Machine-learning estimates, not calculations

compound, case, method, result
3C-SiC, antimony–gallium complex (SbSi–GaC), surrogate hybrid DFT (HSE06), "complex binding energy (Fermi level in the middle of the gap, energy cost of separating the pair) 0.65 eV"
rocksalt MgO, chromium–silver complex (Cr_i–Ag_Mg), ML-predicted hybrid DFT (HSE06), "complex binding energy (neutral pair from neutral constituents, energy cost of separating the pair) 3.63 eV"